compound, symmetry, method, result
C2 Sc1, I4/mmm, ML-r2SCAN, orientation-averaged linear expansion coefficient α(300 K) 10.0 ×10⁻⁶ K⁻¹
Fe1 Ge1 La1, I41md, ML-r2SCAN, orientation-averaged linear expansion coefficient α(300 K) 10.5 ×10⁻⁶ K⁻¹
O6 Sb1 Ti1 Y1, P21/m, "ML-r2SCAN, quasi-harmonic to first order", average linear CTE at room temperature (r2SCAN) 6.0 ×10⁻⁶ K⁻¹
Bi2 Ni1 Zr6, P-62m, ML-r2SCAN, orientation-averaged linear expansion coefficient α(300 K) 9.2 ×10⁻⁶ K⁻¹
AlCoNi, Imma, "ML-r2SCAN, quasi-harmonic to first order", average linear CTE at room temperature (r2SCAN) 10.8 ×10⁻⁶ K⁻¹
Al2 Ca1 Ir1, Cmcm, ML-r2SCAN, orientation-averaged linear expansion coefficient α(300 K) 10.8 ×10⁻⁶ K⁻¹
Si3 Zr2, I4/mcm, "ML-r2SCAN, quasi-harmonic to first order", average linear CTE at room temperature (r2SCAN) 8.6 ×10⁻⁶ K⁻¹
Au2 N1 Ta2, P-3m1, ML-r2SCAN, orientation-averaged linear expansion coefficient α(300 K) 9.5 ×10⁻⁶ K⁻¹
C6 Ge4 Si3 Sn2, C2/c, ML-r2SCAN, orientation-averaged linear expansion coefficient α(300 K) 4.3 ×10⁻⁶ K⁻¹
Ca1 In1 Pd2, Fm-3m, "ML-r2SCAN, quasi-harmonic to first order", average linear CTE at room temperature (r2SCAN) 22.9 ×10⁻⁶ K⁻¹
MAX-phase Ti2AlN, -, "ML-r2SCAN, quasi-harmonic to first order", average linear CTE at room temperature (r2SCAN) 7.4 ×10⁻⁶ K⁻¹
Mn3Rh, P-4m2, ML-r2SCAN, orientation-averaged linear expansion coefficient α(300 K) 12.5 ×10⁻⁶ K⁻¹
Fe3 Sb8 V1, Pmmn, "ML-r2SCAN, quasi-harmonic to first order", average linear CTE at room temperature (r2SCAN) 11.2 ×10⁻⁶ K⁻¹
O2 Sr1 Zn1, Pmc21, ML-r2SCAN, orientation-averaged linear expansion coefficient α(300 K) 9.3 ×10⁻⁶ K⁻¹
Co6 K3 Te7 U1, P63/mmc, "ML-r2SCAN, quasi-harmonic to first order", average linear CTE at room temperature (r2SCAN) 18.9 ×10⁻⁶ K⁻¹
TiC, P-6m2, "ML-r2SCAN, quasi-harmonic to first order", average linear CTE at room temperature (r2SCAN) 6.0 ×10⁻⁶ K⁻¹
K2EuGd4VWO14, I-4, "ML-r2SCAN, quasi-harmonic to first order", average linear CTE at room temperature (r2SCAN) 10.0 ×10⁻⁶ K⁻¹
As2 Cr1, P63/mmc, "ML-r2SCAN, quasi-harmonic to first order", average linear CTE at room temperature (r2SCAN) 10.3 ×10⁻⁶ K⁻¹
Ba1 Cr2 O4, Fd-3m, "ML-r2SCAN, quasi-harmonic to first order", average linear CTE at room temperature (r2SCAN) 5.7 ×10⁻⁶ K⁻¹
Cu2 Fe12 Ni3 Sr1, Imma, "ML-r2SCAN, quasi-harmonic to first order", average linear CTE at room temperature (r2SCAN) 12.3 ×10⁻⁶ K⁻¹
Eu1 Hf1 N2, R-3m, "ML-r2SCAN, quasi-harmonic to first order", average linear CTE at room temperature (r2SCAN) 7.9 ×10⁻⁶ K⁻¹
Fe7 Y2, R3m, "ML-r2SCAN, quasi-harmonic to first order", average linear CTE at room temperature (r2SCAN) 12.0 ×10⁻⁶ K⁻¹
Tc3Pt, P63/mmc, ML-r2SCAN, orientation-averaged linear expansion coefficient α(300 K) 6.5 ×10⁻⁶ K⁻¹
Al4 Au2 Pd3, C2/m, "ML-r2SCAN, quasi-harmonic to first order", average linear CTE at room temperature (r2SCAN) 13.9 ×10⁻⁶ K⁻¹